Machine-learning estimates, not calculations

Within ML-HSE06 hybrid DFT, a defect pair of La at the B position and Be at the B position (LaB–BeB) in zinc blende BN is found to have a pairing energy ((Be_B–La_B)⁺¹ from Be_B⁻¹ + La_B⁺², energy released on pairing) of 1.69 eV.
A defect pair of Na at an interstitial site and a substitutional Bi atom (Naᵢ–Bi_Si) in Si was studied in surrogate HSE06 hybrid DFT, where its pairing energy (Fermi level at the valence band maximum, energy released on pairing) equals -0.34 eV.
Within ML-estimated HSE06 hybrid DFT, a defect pair of K at the Ga position and Br at the O position (KGa–BrO) in monoclinic Ga₂O₃ is found to have a pairing energy ((Br_O–K_Ga)⁺² from Br_O⁺¹ + K_Ga⁺¹, energy released on pairing) of 0.63 eV.
Si on Mo's site next to interstitial F in 2H-MoS2 [P63/mmc] was studied in ML-HSE06 hybrid DFT, where its pairing energy (Fermi level in the middle of the gap, energy released on pairing) equals 0.06 eV.
Within ML-r2SCAN meta-GGA, B-vacancy-assisted migration of B-site Ca in cubic BAs [F-43m] (zinc-blende, doubly positive) is found to have a migration barrier of 3.55 eV.
A defect pair of Cr at an interstitial site and Cu at the Si position (Crᵢ–Cu_Si) in α-quartz SiO₂ was studied in surrogate HSE06 hybrid DFT, where its pairing energy ((Cu_Si–Crᵢ)⁺¹ from Cu_Si⁻¹ + Crᵢ⁺², energy released on pairing) equals 4.39 eV.
Within ML-estimated HSE06 hybrid DFT, a defect pair of Be at the Si position and B at the Hf position (BeSi–BHf) in tetragonal HfSiO₄ [I4₁/amd] is found to have a pairing energy ((B_Hf–Be_Si)⁺¹ from B_Hf⁰ + Be_Si⁺¹, energy released on pairing) of 1.78 eV.
He migration by the interstitial mechanism in Ag [Fm-3m] (fcc) was studied in ML-predicted r2SCAN meta-GGA, where its migration barrier equals 0.09 eV.
Within surrogate HSE06 hybrid DFT, a defect pair of Cl at an interstitial site and P at the C position (Clᵢ–P_C) in 4H-SiC [P6₃mc] is found to have a pairing energy ((P_C–Clᵢ)⁺² from P_C⁺¹ + Clᵢ⁺¹, energy released on pairing) of -0.52 eV.
Within ML-predicted HSE06 hybrid DFT, Lu on Ce's site next to interstitial K in ceria (CeO2) [Fm-3m] is found to have a pairing energy (Fermi level in the middle of the gap, energy released on pairing) of 0.47 eV.
A defect pair of Si at the Hf position and Mo at the Hf position (SiHf–MoHf) in orthorhombic HfO₂ [Pca2₁] was studied in ML-estimated HSE06 hybrid DFT, where its pairing energy ((Mo_Hf–Si_Hf)⁺⁴ from Mo_Hf⁺² + Si_Hf⁺¹ + h⁺, energy released on pairing) equals 0.09 eV.
Ba on Si's site next to a vacancy of Si in ZrSiO4 [I41/amd] was studied in estimated HSE06 hybrid DFT, where its pairing energy ((Ba_Si–Vac_Si)⁻² from Ba_Si⁻¹ + Vac_Si⁻¹, energy released on pairing) equals 2.34 eV.